| formula | symmetry | system | method | result |
|---|---|---|---|---|
| Cu3Au-type MgPt$_{3}$(111) surface | - | - | ML-BEEF-vdW, on RPBE's structures | E$_{ads}$ of CO (BEEF-vdW) -1.82 eV |
| tetragonal calcium platinum silicide (CaPt$_{5}$Si) | P4/mmm, No. 123 | (113) surface | ML-RPBE | ΔE_H (RPBE) -0.64 eV |
| tetragonal palladium indium telluride (Pd$_{8}$In$_{2}$Te) | P4/mmm, No. 123 | (100) surface | ML-RPBE | ΔE_N (RPBE) 1.26 eV |
| Mn2NiP | R3 | (01-12) surface | ML-DFT (r2SCAN) | OH adsorption energy using the regularized-restored SCAN (r²SCAN) functional -0.94 eV |
| C2H10N2S4W | P212121 | (011) surface | ML-RPBE | ΔE_H (RPBE) 0.43 eV |
| monoclinic Ac$_{3}$Zr$_{32}$HN$_{32}$(103) surface | P2$_{1}$/m, No. 11 | - | ML-DFT (r2SCAN) | CH$_{3}$ adsorption energy using the regularized-restored SCAN (r²SCAN) functional -0.20 eV |
| monoclinic palladium iron gallium oxide (Pd$_{2}$FeGaO$_{6}$) | P2$_{1}$/c, No. 14 | (111) surface | ML-DFT (r2SCAN) | C adsorption energy (r2SCAN) 2.77 eV |
| tetragonal scandium cobalt ruthenium boride (Sc$_{2}$CoRu$_{3}$B$_{4}$) | P$\bar{4}$m2, No. 115 | (001) surface | ML-RPBE | CO adsorption energy (RPBE) -1.82 eV |
| orthorhombic intermetallic WIr$_{8}$Tl(041) surface | Cmmm, No. 65 | - | ML-DFT (r2SCAN) | OH adsorption energy using the regularized-restored SCAN (r²SCAN) functional -0.31 eV |
| rhombohedral intermetallic Ca$_{2}$MnAl$_{3}$(10$\bar{1}$4) surface | R$\bar{3}$m, No. 166 | - | an ML model of the study of adsorption in HSE06 (starting from r2SCAN's structures) | adsorption energy E$_{ads}$ of H at the HSE06 level -0.58 eV |
| monoclinic gold selenide (Au$_{2}$Se) | C2/m, No. 12 | (001) surface | ML-RPBE | ΔE_H (RPBE) 0.57 eV |
| tetragonal Dy$_{2}$Br$_{2}$Si(201) surface | P4/mbm, No. 127 | - | an ML model of the study of adsorption in HSE06+D4 (starting from r2SCAN's structures) | adsorption energy ΔE_N calculated with HSE06+D4 -1.06 eV |
| trigonal intermetallic Ba$_{29}$Hf$_{6}$LuPt$_{4}$(0001) surface | P3m1, No. 156 | - | ML-RPBE | ΔE_O (RPBE) -2.32 eV |
| Sc4WLi3 | P4/mmm | (001) surface | ML-RPBE | CH$_{3}$ adsorption energy (RPBE) 0.29 eV |
| triclinic bismuth zinc vanadium oxide (BiZn$_{2}$VO$_{6}$) | P$\bar{1}$, No. 2 | (021) surface | ML-DFT (r2SCAN) | O adsorption energy (r2SCAN) 3.22 eV |
| PrMo$_{6}$Se$_{8}$ Chevrel phase(10$\bar{1}$1) surface | - | - | ML-RPBE | ΔE_Cl (RPBE) -0.96 eV |
| tetragonal intermetallic Ag$_{2}$TiAl(100) surface | P4mm, No. 99 | - | ML-DFT (r2SCAN) | O adsorption energy (r2SCAN) -2.44 eV |
| tetragonal intermetallic Mg$_{4}$Zr$_{2}$FeNi(110) surface | P4mm, No. 99 | - | an ML model of the study of adsorption in HSE06+D4 (starting from r2SCAN's structures) | ΔE$_{ads}$(OH) at the HSE06-D4 level -2.09 eV |
| trigonal La$_{2}$Ni$_{3}$Ge$_{4}$Rh(0001) surface | P$\bar{3}$m1, No. 164 | - | ML-RPBE | ΔE_C (RPBE) 2.78 eV |
| orthorhombic Sc$_{3}$Mg$_{6}$ReAu$_{8}$Sn$_{9}$(100) surface | Imm2, No. 44 | - | ML-RPBE | ΔE_S (RPBE) -1.40 eV |
| trigonal lithium hafnium selenide (LiHfSe$_{2}$) | P$\bar{3}$m1, No. 164 | (10$\bar{1}$2) surface | ML-DFT (r2SCAN) | H$_{2}$O adsorption energy using the regularized-restored SCAN (r²SCAN) functional -0.93 eV |
| orthorhombic Ga$_{3}$SiGe$_{4}$Sb$_{5}$As$_{2}$(010) surface | Imm2, No. 44 | - | an ML model of the study of adsorption in HSE06+D4 (starting from r2SCAN's structures) | adsorption energy ΔE_S calculated with HSE06+D4 -0.29 eV |
| monoclinic rhodium tin silicide (Rh$_{4}$Sn$_{3}$Si) | Pm, No. 6 | (110) surface | ML-DFT (r2SCAN) | H$_{2}$O adsorption energy using the regularized-restored SCAN (r²SCAN) functional -0.49 eV |
| tetragonal intermetallic ScVAu$_{4}$(101) surface | P4/mmm, No. 123 | - | ML-RPBE | ΔE_H (RPBE) -0.08 eV |
| Sr3ZnGe2 | P21/c | (10-1) surface | an ML model of the study of adsorption in HSE06 (starting from r2SCAN+rVV10's structures) | adsorption energy E$_{ads}$ of O at the HSE06 level -1.15 eV |
| hexagonal scandium titanium phosphide (ScTi$_{4}$P$_{5}$) | P6$_{3}$/mmc, No. 194 | (10$\bar{1}$1) surface | ML-RPBE | HCOO adsorption energy (RPBE) -2.82 eV |
| orthorhombic intermetallic VNb$_{2}$Au(110) surface | Ama2, No. 40 | - | ML-RPBE | ΔE_Cl (RPBE) -2.18 eV |
| trigonal Ge$_{3}$N$_{2}$Hg(10$\bar{1}$2) surface | P$\bar{3}$m1, No. 164 | - | an ML model of the study of adsorption in HSE06+D4 (starting from r2SCAN's structures) | adsorption energy ΔE_Cl calculated with HSE06+D4 -1.04 eV |
| cubic titanium vanadium sulfide (TiV$_{2}$S$_{7}$) | Pa$\bar{3}$, No. 205 | (210) surface | an ML model of the study of adsorption in HSE06 (starting from r2SCAN's structures) | adsorption energy E$_{ads}$ of H at the HSE06 level -0.40 eV |
| tetragonal ZrGeO$_{4}$(001) surface | I4$_{1}$/a, No. 88 | - | an ML model of the study of adsorption in HSE06+D4 (starting from r2SCAN+rVV10's structures) | adsorption energy ΔE_H calculated with HSE06+D4 0.67 eV |
| rhombohedral intermetallic Y$_{3}$Pd$_{4}$(0001) surface | R$\bar{3}$, No. 148 | - | an ML model of the study of adsorption in HSE06+D4 (starting from r2SCAN's structures) | ΔE$_{ads}$(CO) at the HSE06-D4 level -1.66 eV |
| orthorhombic Th(CN$_{2}$)$_{2}$(101) surface | Fddd, No. 70 | - | an ML model of the study of adsorption in HSE06+D4 (starting from r2SCAN+rVV10's structures) | adsorption energy ΔE_S calculated with HSE06+D4 0.55 eV |